Neural-network predictions for materials that may not exist:

We ran ML-r2SCAN on Sr6Zn2GaHg3 [I4/mmm] and found that its plasma frequency is 4.1 eV. When BaPt4Si2 [Cmmm] is calculated with ML-r2SCAN, the plasma frequency is 4.5 eV. We ran ML-r2SCAN on GaTi4N2S [P-6m2] and found that its plasma frequency is 3.5 eV. When Mn3Cl6O4F10 [P-1] is calculated with ML-r2SCAN+rVV10, the plasma frequency is 0.8 eV. We ran ML-r2SCAN on Ca3MgAl2 [P-3m1] and found that its plasma frequency is 4.1 eV. When VFe2Mo [P4/mmm] is calculated with ML-r2SCAN, the plasma frequency is 4.7 eV. We ran ML-r2SCAN on SnNb5S8 [C2/m] and found that its plasma frequency is 2.0 eV. When Mg4Pd3Al [Pmm2] is calculated with ML-r2SCAN, the plasma frequency is 5.8 eV.